Output of a DFT surrogate for known or invented materials

* NH4Ni(HCO2)Cl2 (space group C2/c): ML-r2SCAN+U+rVV10 hole effective mass mp* 4 m_e
* BiSbAs2Se6 (space group P21/m): ML-HSE06+SOC hole effective mass mp* 0.6 m_e
* Ca2RbCsP2 (space group P4mm): ML-r2SCAN+rVV10 hole effective mass mp* 2.4 m_e
* ZrSc3Li3Po8 (space group R-3m): ML-r2SCAN hole effective mass mp* 0.27 m_e
* C8H14Sb4O (space group P-1): ML-r2SCAN+rVV10 hole effective mass mp* 2.2 m_e
* Bi3AuO4Cl4 (space group C2/m): ML-r2SCAN+rVV10 hole effective mass mp* 1.8 m_e
* Na2HPO3 (space group P21/c): ML-r2SCAN hole effective mass mp* 12 m_e
* RbNaTcCl6 (space group P-31c): ML-r2SCAN+rVV10 hole effective mass mp* 16 m_e